Learned estimates of DFT results for possibly hypothetical materials (not simulated directly)

At the ML-r2SCAN level, a V_{Lu}^{0} center in LuRhO3 perovskite (Lu-rich regime) shows a formation energy of 10.0 eV. At the ML-r²SCAN+rVV10 with HSE06 band edges level, a cubic KZnF3(110)/rhombohedral Sr2NBr(10-14) heterostructure shows a valence offset (film less substrate) of -4.7 eV. At the ML-r2SCAN level, crystalline Nb3TiC4 on top of amorphous Al2O3 (remark: a learned potential made the glass; this method failed a lab check) shows an effective work function of 4.1 eV. At the ML model of the study of a defect (r²SCAN, against HSE06's band edges) level, a Ga_{i} center in Ca3(BO3)2 (R-3c) (remark: further charges may be stable) shows a defect's formation energy in mid-gap, under the growth that favours it of 3.8 eV.